Source of all values: a machine-learned model estimating the named method's output, not calculations or measurements. Some random noise has been added.

Evaluating the complex binding energy for neutral defects (positive if bound) for a pair made of a substitutional Cl dopant and a vanadium interstitial defect in diamond cubic elemental silicon with ML-predicted HSE06 gives 1.84 eV.
The predicted bulk-to-interface transfer energy (dopant energy at the best interface site minus that in the semiconductor) for PtIn2 on Si(111) with aluminum on a host lattice site at the interface (remark: an idealized interface), using ML-predicted r²SCAN, is -1.60 eV.
The ML-predicted r2SCAN+rVV10 prediction for the relaxed interfacial work of separation of Nb(110) on HfSiO4(101) with boron impurities at 1.2e15 cm⁻² where the two meet (remark: this method failed a lab check: a work of adhesion's change between two substrates) is 1.4 J/m2.
According to ML-predicted HSE06, the binding energy of the complex (neutral defects, positive if bound) for Be_Hf-Cr_Zr in HZO (Pc, an ordered alloy) equals about 1.2 eV.
Q: What is the ML-predicted r²SCAN relaxed work of adhesion for a layer of Cr(110) on a substrate of VSi-terminated V3Si(001) with 8.4e14 boron atoms per square centimetre sandwiched between them (remark: not checked against measurements)? A: 4.8 J/m2.
